{"formula": "BrDyO4Sc2", "sg": "P4/mmm", "xc": "ML-r2SCAN meta-GGA", "isochoric specific heat at 298 K [J/(g K)]": 0.400}
{"formula": "MnRb2S2", "sg": "Ibam", "xc": "ML-r2SCAN+rVV10", "isochoric specific heat at 298 K [J/(g K)]": 0.407}
{"formula": "beta-B2HfO5", "xc": "ML-r2SCAN meta-GGA", "isochoric specific heat at 298 K [J/(g K)]": 0.395}
{"formula": "CrSnSe4", "sg": "P2/m", "xc": "ML-r2SCAN+rVV10", "isochoric specific heat at 298 K [J/(g K)]": 0.293}